# Surrogate-model predictions for real and hypothetical materials (not first-principles results)

[ML-r²SCAN+rVV10] monolayer BiOI on Sn(100): unrelaxed work of separation W_sep = 0.30 J m-2